# Approximate values from a learned model for known or invented materials (not first-principles results)

[ML-DFT (r2SCAN)] AlScBaOx glass (Al:Sc:Ba = 45:44:11) (remark: a learned potential made the glass): static dielectric constant = 13.5
[ML-DFT (r2SCAN)] non-crystalline Nb₀.₄₃Zn₀.₂Si₀.₁₉La₀.₁₈O₁.₉₂₅ (remark: a learned potential made the glass): static dielectric constant = 17.4
[ML-DFT (r2SCAN)] non-crystalline Sn₀.₄₃Sr₀.₃₃Al₀.₂₄O₁.₅₅ (remark: a learned potential made the glass): static dielectric constant = 12.5
[ML-DFT (r2SCAN)] non-crystalline aluminum silicon lanthanum oxynitride (Si/(Al+Si+La) = 0.33, La/(Al+Si+La) = 0.32, N/(N+O) = 0.22) (remark: a learned potential made the glass): static dielectric constant = 13.5